Calculated results with some random noise added

[approximate hybrid DFT (HSE06)] rock-salt MgO, magnesium divacancy: Eb (V_{Mg} (q = -2) + V_{Mg} (q = -1) ⇌ (V_{Mg}-V_{Mg}) (q = -3), > 0 is attractive) = -0.5 eV
[approximate hybrid DFT (HSE06)] ordered Hf₀.₅Zr₀.₅O₂ (Pc, monoclinic), Sr substitutional on Hf adjacent to a W substitutional on Hf, an ordered alloy (remark: the host may rearrange around Sr_Hf–W_Hf(+2)): Eb (Sr_{Hf} (q = 0) + W_{Hf} (q = +2) ⇌ (Sr_{Hf}-W_{Hf}) (q = +2), > 0 is attractive) = 0.34 eV
[approximate hybrid DFT (HSE06)] monoclinic HfO₂, N substitutional on O adjacent to an O vacancy (remark: the host may rearrange around N_O–v_O(+7); N_O–v_O(+7) may not be converged; N_O(+5) may not be converged): Eb (N_{O} (q = +5) + V_{O} (q = +2) ⇌ (N_{O}-V_{O}) (q = +7), > 0 is attractive) = -0.84 eV
[approximate hybrid DFT (HSE06)] monoclinic Ga₂O₃, Be substitutional on Ga adjacent to a N substitutional on O (remark: Be_Ga–N_O(+6) has rearranged away from the named sites; the host may rearrange around Be_Ga–N_O(+6); Be_Ga–N_O(+6) may not be converged; Be_Ga–N_O(+4) has rearranged away from the named sites; Be_Ga–N_O(+4) may not be converged; the host may rearrange around Be_Ga–N_O(+4)): (4+/6+) charge transition level above the VBM = 1.24 eV